Estimates for ideal, clean interfaces

1. cubic BaNbO3(100)/cubic Ge(111) junction: ML-predicted r²SCAN+rVV10 (remark: this method failed a lab check: work of separation) work per unit area to separate the interface into two free surfaces 1.5 J m-2
2. cubic VH2(110)/tetragonal BaZrN2(001) junction: ML-predicted r²SCAN+rVV10 (remark: this method failed a lab check: work of separation) work per unit area to separate the interface into two free surfaces 1.9 J m-2
3. P4/mbm Hf3Si2(111) on Fm-3m Na2S(110): ML-predicted r²SCAN+rVV10 (remark: this method failed a lab check: work of separation) work per unit area to separate the interface into two free surfaces 1.2 J m-2
4. cubic MgAg(110)/bcc Ta(100) junction: ML-predicted r²SCAN+rVV10 work per unit area to separate the interface into two free surfaces 2.6 J m-2
5. orthorhombic Ni3B(010)/MAX-phase Ti2AlN(0001) junction: ML-predicted r²SCAN+rVV10 work per unit area to separate the interface into two free surfaces 5.7 J m-2
6. Fm-3m Au(111) on Fd-3m LaNi2(110): ML-predicted r²SCAN+rVV10 work per unit area to separate the interface into two free surfaces 3 J m-2
7. bcc Cr(110)/cubic FeNi3(100) junction: ML-predicted r²SCAN+rVV10 work per unit area to separate the interface into two free surfaces 5.2 J m-2
8. I-42d SiO2(110) on R-3m RbTmO2(10-14): ML-predicted r²SCAN+rVV10 work per unit area to separate the interface into two free surfaces 1.6 J m-2
9. fcc Pd(100)/hexagonal ZnO(10-10) junction: ML-predicted r²SCAN+rVV10 (remark: this method failed a lab check: work of separation) work per unit area to separate the interface into two free surfaces 1.9 J m-2
10. trigonal Ta2C(01-11)/cubic Rb2S(110) junction: ML-predicted r²SCAN+rVV10 (remark: this method failed a lab check: work of separation) work per unit area to separate the interface into two free surfaces 1.2 J m-2
11. P42/mnm RuIn3(101) on Fd-3m Si(111): ML-predicted r²SCAN+rVV10 work per unit area to separate the interface into two free surfaces 2.2 J m-2
12. Ti(0001) deposited on polar orthorhombic hafnia-structured ZrO2(100): ML-predicted r²SCAN+rVV10 (remark: this method failed a lab check: a work of adhesion's change between two substrates) reversible work per unit area to separate the interface into two free surfaces 3.2 J m-2
13. hexagonal ZrNi3(0001)/tetragonal Cu2CdSiTe4(001) junction: ML-predicted r²SCAN+rVV10 (remark: this method failed a lab check: work of separation) work per unit area to separate the interface into two free surfaces 1.7 J m-2
14. Fm-3m LaS(100) on Fm-3m ZrC(100): ML-predicted r²SCAN+rVV10 work per unit area to separate the interface into two free surfaces 1.2 J m-2
15. cubic CdTe(110)/cubic CuCl(110) junction: ML-predicted r²SCAN+rVV10 work per unit area to separate the interface into two free surfaces 0.2 J m-2
16. W(110) on Nb2C(01−12) (anti-CdI2 structure): ML-predicted r²SCAN+rVV10 (remark: this method has passed no lab check, and failed one on pairs that react) reversible work per unit area to separate the interface into two free surfaces 4.2 J m-2